At the ML-r2SCAN, quasi-harmonic to first order level, Ti25Mo5N29 (space group P4) shows a mean linear thermal expansion at 300 K by r2SCAN of 7.3 10⁻⁶/K. At the ML-r2SCAN+rVV10, quasi-harmonic to first order level, V₆Sn₃IrBr₂₁ (space group P1̄, triclinic) shows a mean linear thermal expansion at 300 K by r2SCAN of 21.8 10⁻⁶/K. At the ML-r2SCAN, quasi-harmonic to first order level, MnAl2Si (space group P63/mmc) shows a mean linear thermal expansion at 300 K by r2SCAN of 9.7 10⁻⁶/K. According to ML-DFT (r2SCAN), ScPd (space group P312, trigonal) has a mean linear thermal expansion at 300 K of 11.7 ppm/K. According to ML-DFT (r2SCAN), K4La3YS8 (space group R-3m) has a mean linear thermal expansion at 300 K of 15.4 ppm/K. According to ML-r2SCAN+rVV10, quasi-harmonic to first order, Na₃Mn₂US₆ (space group C2/m, monoclinic) has a mean linear thermal expansion at 300 K by r2SCAN of 19.7 10⁻⁶/K. According to ML-r2SCAN, quasi-harmonic to first order, ZnAl3SnP5 (space group P1) has a mean linear thermal expansion at 300 K by r2SCAN of 4.6 10⁻⁶/K. According to ML-r2SCAN, quasi-harmonic to first order, Lu₃Si₄ (space group Cmcm, orthorhombic) has a mean linear thermal expansion at 300 K by r2SCAN of 10.9 10⁻⁶/K.